Task: estimate the ML-r²SCAN result for IrSn on top of 6H-SiC(0001).
Answer: interface energy per unit area 1.2 J/m²

Task: estimate the ML-r²SCAN result for MnSO3 [R-3] (at 300 K).
Answer: monoisotopic lattice thermal conductivity 2.4 W/m·K

Task: estimate the ML model of a dielectric-dependent hybrid + SOC result for the BaTiO3/NaTaO3 heterojunction, (001) orientation, at the in-plane lattice constant of K0.5Ag0.5TaO3 (remark: this method failed a lab check).
Answer: conduction band lineup (NaTaO3 measured from BaTiO3) 0.5 eV

Q: What does ML-BEEF-vdW, on RPBE's structures give for the (101) surface of Ti2Te [P4/nmm]?
A: The adsorption energy ΔE_O calculated with the BEEF-vdW functional is -2.9 eV.

Q: What does ML-r2SCAN+U and HSE06 give for Ni2AlO2(HoO3) [I4/m]?
A: The ε(0) is 13.

Task: estimate the ML-r2SCAN+rVV10 result for a (02-21)-oriented surface of BaMg6Si2As2 [No. 166] (from the bulk band edges).
Answer: IP 3.4 eV

Q: What does an ML model of a dielectric-dependent hybrid + SOC give for the PbSnO3/Ca0.5Pb0.5HfO3 heterojunction, (001) orientation, at the in-plane lattice constant of PbHfO3 (remark: this method failed a lab check)?
A: The valence band lineup (PbSnO3 measured from Ca0.5Pb0.5HfO3) is -0.4 eV.

Task: estimate the ML-r²SCAN result for PaF3 [No. 223].
Answer: Drude plasma energy ħΩ_p 1.0 eV